Estimated by a model fitted to DFT

With ML-predicted r2SCAN+rVV10, we obtain for cubic Rh₂P(111) deposited on hexagonal WN(0001) a work of separation of 4.1 J/m².
Calculations on R32 Ni3S2(01-12) on I41/amd WB(001) with ML-predicted r2SCAN+rVV10 yield a work of separation of 3.6 J/m².
Calculations on hexagonal HfB₂(0001) deposited on cubic Ge(100) with ML-predicted r2SCAN+rVV10 (remark: this method failed a lab check: work of separation) yield a work of separation of 3.3 J/m².
With ML-predicted r2SCAN+rVV10, we obtain for tetragonal TaO₂(101) deposited on orthorhombic InVO₄(010) (remark: this method failed a lab check: work of separation) a work of separation of 1.6 J/m².
With ML-predicted r2SCAN+rVV10, we obtain for tetragonal MgF₂(101) deposited on trigonal Mg₃Sb₂(0001) a work of separation of 0.7 J/m².
With ML-predicted r2SCAN+rVV10, we obtain for tetragonal TiGa₃(101) deposited on orthorhombic RuB₂(001) a work of separation of 3.9 J/m².
With ML-predicted r2SCAN+rVV10, we obtain for tetragonal AgGaS₂(101) deposited on tetragonal AuBr(001) a work of separation of 0.2 J/m².
Calculations on hexagonal Ti₅Si₃(0001) deposited on trigonal TiS₂(0001) with ML-predicted r2SCAN+rVV10 (remark: this method failed a lab check: work of separation) yield a work of separation of 2.5 J/m².
Calculations on F-43m BP(100) on P21/c Ag2SiS3(001) with ML-predicted r2SCAN+rVV10 yield a work of separation of 2 J/m².
With ML-predicted r2SCAN+rVV10, we obtain for rhombohedral Y₂C(0001) deposited on monoclinic MgV₂O₆(001) (remark: this method failed a lab check: work of separation) a work of separation of 2.9 J/m².
Calculations on P21/m TaSe3(10-1) on Cmcm Fe3Al2Si4(001) with ML-predicted r2SCAN+rVV10 yield a work of separation of 1.6 J/m².
With ML-predicted r2SCAN+rVV10, we obtain for Fm-3m Cu(111) on P4bm Ba2TiSi2O8(100) (remark: this method failed a lab check: work of separation) a work of separation of 0.7 J/m².
Calculations on cubic TaN(100) deposited on rhombohedral Ni₃Se₂(011̄2) with ML-predicted r2SCAN+rVV10 yield a work of separation of 1 J/m².
Calculations on Pnnm PtGe2(110) on I41/amd YSi2(001) with ML-predicted r2SCAN+rVV10 yield a work of separation of 1.8 J/m².
With ML-predicted r2SCAN+rVV10, we obtain for cubic TmIn₃(111) deposited on cubic CaF₂(111) (remark: this method failed a lab check: work of separation) a work of separation of 0.6 J/m².
Calculations on cubic FeNi₃(100) deposited on cubic MgCu₂(100) with ML-predicted r2SCAN+rVV10 yield a work of separation of 3.7 J/m².
With ML-predicted r2SCAN+rVV10, we obtain for the N-ended Ti₃AlN(111)–CuZn(110) interface (remark: this method has passed no lab check, and failed one on pairs that react) a work of separation of 2.3 J/m².
With ML-predicted r2SCAN+rVV10, we obtain for hexagonal YSi₂(112̄0) deposited on rhombohedral Ni₃C(112̄3) a work of separation of 3.3 J/m².
With ML-predicted r2SCAN+rVV10, we obtain for I41md TaP(001) on P63/mmc La(0001) a work of separation of 3.5 J/m².
Calculations on P213 OsSi(100) on P63mc AlN(10-10) with ML-predicted r2SCAN+rVV10 yield a work of separation of 2.6 J/m².
Calculations on cubic Cu(111) deposited on tetragonal TaNi₂(001) with ML-predicted r2SCAN+rVV10 yield a work of separation of 3.9 J/m².
With ML-predicted r2SCAN+rVV10, we obtain for La(001) on Ti-ended Ti2GaC(0001) (211 MAX structure) (remark: this method has passed no lab check, and failed one on pairs that react) a work of separation of 2.6 J/m².
Calculations on rhombohedral CuGaO₂(011̄2) deposited on trigonal SrZn₂As₂(101̄1) with ML-predicted r2SCAN+rVV10 yield a work of separation of 0.6 J/m².
Calculations on cubic SrPd₂(111) deposited on hexagonal WN(101̄0) with ML-predicted r2SCAN+rVV10 yield a work of separation of 2 J/m².